According to ML-r2SCAN, Ba2Y3Ru3O12I in P63/m, No. 176 has a constant-volume specific heat (Cv, 298 K) of 0.362 kJ/(kg K).
According to ML-r2SCAN, SrAl2C2 in P63/mmc, No. 194 has a constant-volume specific heat (Cv, 298 K) of 0.561 kJ/(kg K).